These calculated values have been blurred a little, so none is exact.

Density functional theory with approximate r2SCAN+rVV10 puts the ideal work of separation (W_sep) for Ba₂ZnSb₂ (010) [Ibam] on a Ca₄P₂O (001) [I4/mmm] substrate at about 0.67 J/m2.
Using approximate DFT-r2SCAN, we find that the E_mig along [0 0 1] for Ptᵢ diffusion in germanium dioxide (GeO₂) (P3₁21, No. 152, α-quartz, q = 0) is 0.61 eV.
Approximate r2SCAN with HSE06 band edges predicts the p-SBH for the LaGe/Si (100) interface to be about 1.45 eV.
The value we adopt for the approximate DFT-r2SCAN interfacial segregation energy relative to bulk Si₀.₅Ge₀.₅ of substitutional Te on Ge or Si sites at the Si₀.₅Ge₀.₅/Ge(001) interface (impurity sheet density 0.78×10¹⁴ cm⁻²) (remark: the alloy is an ordered stand-in) is 0.17 eV.
